To the reader: each result here is what a machine-learned model estimates the named functional would give, not a calculation or measurement. Some random noise has been added.

Going by ML-r2SCAN+rVV10, the work of separation (relaxed, with the impurity staying on whichever surface gives the lower energy) for Bi(0001) on tungsten carbide-type TaN(10-10) with 9.9e14 S atoms per square centimetre where the two meet (remark: this method has passed no lab check, and failed one on pairs that react) should be 0.6 J/m².
For the interface between Cu(001) and fluorite-type CaF2(111) containing 6.6 atoms/nm² of H (remark: this method failed a lab check: a work of adhesion's change between two substrates), we find the ML-r2SCAN+rVV10 relaxed work of separation (impurity left on the energetically preferred surface) to be 0.4 J/m2.
Result for the Co(0001)/fluorite-type CeO2(111) stack with 1.2e15 F atoms per square centimetre between the layers (remark: this method failed a lab check: a work of adhesion's change between two substrates), ML-r2SCAN+rVV10 level, work of adhesion (energy per area to part the interface into relaxed surfaces, leaving the impurity where the energy is lower): 1.0 J/m².
The table lists the ML-r2SCAN+rVV10 relaxed separation work for Ni(111)/delafossite-type PtCoO2(01-12) with 13.0 atoms of H per square nanometre between film and substrate (remark: this method has passed no lab check, and failed one on pairs that react) as 1.4 J/m².
